Surrogate-model predictions

When Fm-3m Ag(110) on Pm-3m SrZrO3(100) is calculated with surrogate r2SCAN+rVV10 (remark: this method failed a lab check: work of separation), the separation work is 1.12 J m-2.

When a KYS2(10-11)/SrZn2As2(0001) junction is calculated with surrogate r2SCAN+rVV10, the separation work is 0.55 J m-2.

We ran surrogate r2SCAN+rVV10 on a Nb3Ge(111)/NbAs(101) junction and found that its separation work is 3.33 J m-2.

We ran surrogate r2SCAN+rVV10 on a Ta2Ni(101)/SiS2(110) junction (remark: this method failed a lab check: work of separation) and found that its separation work is 2.04 J m-2.

We ran surrogate r2SCAN+rVV10 on Fm-3m Ag(111) on Pm-3m SrTl(110) and found that its separation work is 1.64 J m-2.

When a film of Pd(111) on FeSi-type CoSi(110) is calculated with surrogate r2SCAN+rVV10 (remark: this method has passed no lab check, and failed one on pairs that react), the ideal work of separation (W_sep) is 3.9 J m-2.

When a WP2(111)/cubic C(111) junction is calculated with surrogate r2SCAN+rVV10 (remark: this method failed a lab check: work of separation), the separation work is 4.61 J m-2.

We ran surrogate r2SCAN+rVV10 on a SrWO4(101)/hexagonal CdS(10-10) junction and found that its separation work is 0.63 J m-2.

We ran surrogate r2SCAN+rVV10 on an In(110)/Ca2Ta2O7(100) junction (remark: this method failed a lab check: work of separation) and found that its separation work is 0.81 J m-2.

When Pmc21 AlGaN2(010) [wurtzite (10-10)] on I41/amd YVO4(110) is calculated with surrogate r2SCAN+rVV10, the separation work is 1.08 J m-2.

When a Bi2Ir2O7(111)/Rh(111) junction is calculated with surrogate r2SCAN+rVV10, the separation work is 2.78 J m-2.

We ran surrogate r2SCAN+rVV10 on a MgB2(0001)/ThCu2P2(0001) junction (remark: this method failed a lab check: work of separation) and found that its separation work is 2.07 J m-2.

We ran surrogate r2SCAN+rVV10 on a Mo2C(111)/NbSb2(001) junction and found that its separation work is 3.67 J m-2.

When Fm-3m NdSe(100) on Pn-3m Cu2O(111) is calculated with surrogate r2SCAN+rVV10 (remark: this method failed a lab check: work of separation), the separation work is 1.99 J m-2.

We ran surrogate r2SCAN+rVV10 on R-3m ScAlCO(10-11) on P42/mnm SnO2(110) and found that its separation work is 2.43 J m-2.

We ran surrogate r2SCAN+rVV10 on a CuS(0001)/OsAl2(001) junction (remark: this method failed a lab check: work of separation) and found that its separation work is 2.53 J m-2.